Estimates, from a fitted model

# ML-estimated unit-cell parameter c [Å]; ML-estimated bulk modulus B [GPa]; ML-estimated volume per atom [Å³]
Bi₂PdAu (P6₃/mmc) = 6.6, 80, 23
Ba₂La₂MgMo₂O₁₂ (R-3m) = 19.7, 100, 13.7
Na₂Ti₂P₂O (I4/mmm) = 14.6, 63, 17.0
Nb3SeBr7 (P3m1) = 13.4, 28, 25
La₃CoFeS₇ (P6₃) = 7.1, 65, 22
AlAuTeO6 (P312) = 6.0, 170, 11.1
K₃Zr₃Si₂O₁₃ (P-62c) = 7.7, 120, 13.8
Pd₅SnP (P4/mmm) = 7.1, 160, 15.3
Y3Se4O12F (P63mc) = 8.1, 48, 16.0
Mo4MnGeB2 (I4/mcm) = 8.5, 250, 12.3
RbZnO (I4/mmm) = 9.2, 31, 22
BaNi₂As₁.₈₂P₀.₁₈ (I4/mmm) = 12.7, 67, 19.9
AlCr₆Ge₆ (P6/mmm) = 7.9, 130, 13.9
KCo(CrO4)2 (P-3m1) = 7.4, 33, 14.8
MnInLa₃S₇ (P6₃) = 6.3, 59, 23
Cs4F12Mg2Pd (I41/amd) = 10.9, 32, 17.7
Sr₂CuZn₃Sn₄ (P-4m2) = 12.1, 56, 24
Ba₂ScClO₃ (P4/nmm) = 15.9, 73, 18.8
NiBr3 (R-3) = 18.3, 22, 25
Co₃Sn₁.₅₉In₀.₄₁S₂ (R-3m) = 15.6, 110, 15.8
Er2Pd4Mg17 (I-42m) = 8.1, 56, 21
Ca₀.₉₂Sr₀.₀₈Co₁.₉₃As₂ (I4/mmm) = 10.9, 66, 16.7
Sm₁.₄Mg₀.₆NiO₄ (I4/mmm) = 13.4, 160, 11.4
Ta₂Si₂Ru₃ (R3m) = 10.8, 240, 14.8
CoNd₃PrS₇ (P6₃) = 8.1, 72, 22
Cs4BeAs2 (R-3m) = 26.0, 14, 42
HfP (P6₃/mmc) = 12.6, 150, 17.8
SrNi₂As₁.₉P₀.₁ (I4/mmm) = 11.5, 61, 18.2
Na₃VTe₄ (P-42₁c) = 8.4, 16, 31
Sr₃KBe₃Fe₃S₉F₄ (R3m) = 12.8, 54, 18.6
Rb₂HfGe₃O₉ (P6₃/m) = 9.3, 75, 15.4
Ba₂La₂CoW₂O₁₂ (R-3m) = 22.3, 120, 13.4